Q: What does ML-r²SCAN give for CuGeO2 in Imm2 (remark: without LO-TO splitting)?
A: The highest optical phonon frequency at Γ is 731 cm⁻¹.

Q: What does ML-r²SCAN+U+rVV10 give for Na2Co(SeO4)2·2H2O in P-1 (remark: without LO-TO splitting)?
A: The highest optical phonon frequency at Γ is 3505 cm⁻¹.

Task: estimate the ML-r²SCAN result for Cs3InS6Sc2 in Pnma (remark: without LO-TO splitting).
Answer: highest optical phonon frequency at Γ 365 cm⁻¹

Q: What does ML-HSE06 give for C10H21NO3 in Fm-3m (remark: without LO-TO splitting)?
A: The highest optical phonon frequency at Γ is 3238 cm⁻¹.

Q: What does ML-r²SCAN give for O4Y2 in Immm (remark: without LO-TO splitting)?
A: The highest optical phonon frequency at Γ is 927 cm⁻¹.

Q: What does ML-r²SCAN+rVV10 give for In2Se2Te2Zn in C2 (remark: without LO-TO splitting)?
A: The highest optical phonon frequency at Γ is 207 cm⁻¹.

Task: estimate the ML-r²SCAN+rVV10 result for GeLi2STe2 in Cmc21 (remark: without LO-TO splitting).
Answer: highest optical phonon frequency at Γ 392 cm⁻¹

Task: estimate the ML-HSE06 result for Ac2Po5O13 in I-4m2 (remark: without LO-TO splitting).
Answer: highest optical phonon frequency at Γ 658 cm⁻¹

Q: What does ML-r²SCAN give for Ca3IrLiO4S2 in P21/c (remark: without LO-TO splitting)?
A: The highest optical phonon frequency at Γ is 712 cm⁻¹.

Q: What does ML-r²SCAN+rVV10 give for ScTi in Cmcm (remark: without LO-TO splitting)?
A: The highest optical phonon frequency at Γ is 230 cm⁻¹.

Task: estimate the ML-r²SCAN+rVV10 result for AgScTe2 in P3m1 (remark: without LO-TO splitting).
Answer: highest optical phonon frequency at Γ 230 cm⁻¹

Task: estimate the ML-r²SCAN result for O8TiW2 in C2/c (remark: without LO-TO splitting).
Answer: highest optical phonon frequency at Γ 1007 cm⁻¹

Q: What does ML-r²SCANh give for Li2MoO4 in R-3 (remark: without LO-TO splitting)?
A: The highest optical phonon frequency at Γ is 956 cm⁻¹.

Q: What does ML-r²SCAN give for Ba2MgO9SrTa2 in P63/mmc (remark: without LO-TO splitting)?
A: The highest optical phonon frequency at Γ is 866 cm⁻¹.

Q: What does ML-r²SCAN+rVV10 give for AgAsS3Sr in P213 (remark: without LO-TO splitting)?
A: The highest optical phonon frequency at Γ is 374 cm⁻¹.

Q: What does ML-r²SCAN give for BaP12Te7 in R-3 (remark: without LO-TO splitting)?
A: The highest optical phonon frequency at Γ is 449 cm⁻¹.